Every entry in this file is a machine-learned estimate of what the listed functional would return, not a calculated or measured result. Some random noise has been added.

The surrogate HSE06 number for the binding energy of the complex for neutral pair from neutral constituents (positive if bound) of Hᵢ-Scᵢ in beta-silicon nitride is 1.82 eV.
For a system consisting of an interface holding fluorine impurities at 2.7e14 cm⁻² between Ag(111) and Ta-terminated tungsten carbide-type TaN(10$\bar{1}$1) (remark: not checked against measurements), the surrogate r²SCAN relaxed work of adhesion is about 1.18 J/m2.
Density functional theory with surrogate r²SCAN puts the relaxed separation work (lower of the values for leaving the impurity on the film or on the substrate) for a layer of Al(111) on a substrate of MgF$_2$(110) with 1/4 ML of oxygen sandwiched between them (remark: not checked against measurements) at 0.6 J/m2.
For the (N_i–Cd_Si) defect complex in ZrSiO4 (I41/amd, no. 141), the E_bind (neutral defects, positive if bound) at the surrogate HSE06 level of theory is 3.60 eV.
Surrogate HSE06 puts the complex binding energy (positive = bound) for neutral defects for a Ruᵢ-P(Ge) pair in quartz-type GeO₂ at 0.6 eV.
For reference, the surrogate r²SCAN best-site segregation energy for the beryllium-on-Si substitution at the Si(111) face beneath a layer of Pt$_2$Ge (remark: an idealized interface) is -1.7 eV.
What does surrogate r2SCAN+rVV10 give for the work of separation (relaxed separated slabs minus the joined interface, per unit area, with the impurity on its preferred side) of the interface between Sb(0001) and CoSi$_2$(110) containing hydrogen at a coverage of 3/4 ML (remark: this method has passed no lab check, and failed one on pairs that react)? 1.22 J/m2.
According to surrogate r²SCAN, the segregation energy (dopant energy at the best interface site minus that inside the semiconductor) for the boron-on-Si substitution at the Si(110) face beneath a layer of GdSi (remark: an idealized interface) equals -1.5 eV.
For the best-site segregation energy of one hydrogen atom in an interstitial position at the Pd$_2$B/Si(100) interface (remark: an idealized interface), surrogate r²SCAN yields -0.7 eV.
Modelling an extra nickel atom between lattice sites in the interfacial region of a-Al$_{0.9}$Mg$_{0.1}$O$_{1.45}$/SiGe(100) (remark: an idealized interface; a learned potential made the glass) with surrogate r²SCAN, one finds that the interface segregation energy is 0.0 eV.
In surrogate HSE06, the association energy for neutral defects (positive means attraction) associated with Sn on Hf's site next to W on Hf's site in HfSiO4 (I41/amd) is 1.0 eV.
The surrogate HSE06 functional places the complex binding energy for neutral pair from neutral constituents (isolated defects minus complex) for the (Ba_Si–Ni_i) defect complex in Si-I at 2.2 eV.
Within the surrogate r2SCAN+rVV10 approximation, the relaxed film-substrate work of separation for an overlayer of Rh(111) on CoSi(001) with nitrogen at a dose of 1.4e15 cm^-2 at the buried interface (remark: this method has passed no lab check, and failed one on pairs that react) takes the value 1.1 J/m2.
According to surrogate r²SCAN, the relaxed work of separation for Ag(111)/C-terminated WC(0001) with fluorine at 0.14 monolayer coverage between film and substrate (remark: not checked against measurements) equals about 1.83 J/m2.
Applied to a film of Nb(110) on Ta-terminated Ta$_2$B(001) with 6.0 atoms/nm² of boron at the interface (remark: not checked against measurements), surrogate r²SCAN gives the relaxed separation energy per unit area as 4.3 J/m2.
The surrogate r2SCAN+rVV10 value of the relaxed adhesion energy (work per area to split the interface, minimized over which surface keeps the impurity) for Sb(0001) in contact with Ta-terminated Ta$_2$N(10$\bar{1}$1) across an interface containing nitrogen at a dose of 1.3e15 cm^-2 (remark: this method has passed no lab check, and failed one on pairs that react) is 0.5 J/m2.
If surrogate HSE06 is used for a vacancy of Ge next to La on Si's site in zinc-blende SiGe (F-43m, an ordered alloy), the resulting binding energy (neutral defects, positive means attraction) is 3.2 eV.
Next is a W dopant on an In site paired with an interstitial Ta atom in CuAu-type GaInAs₂ (modeled as an ordered alloy), where surrogate HSE06 puts the binding energy Eb (neutral defects, positive if bound) at 1.35 eV.
